Estimated by a model fitted to DFT

{"formula": "monoclinic Ga₂O₃", "case": "gallium vacancy neighboring substitutional lithium on the gallium site", "xc": "ML-estimated HSE06 hybrid DFT", "binding energy (positive if they attract) (between neutral defects) [eV]": 1.56}
{"formula": "monoclinic O₂Zr", "sg": "P2₁/c", "case": "nitrogen at an interstitial site neighboring substitutional zinc on the zirconium site", "xc": "surrogate HSE06 hybrid DFT", "binding energy (positive if they attract) (Zn_Zr(-2) + N_i(+2) → Zn_Zr–N_i(0)) [eV]": 2}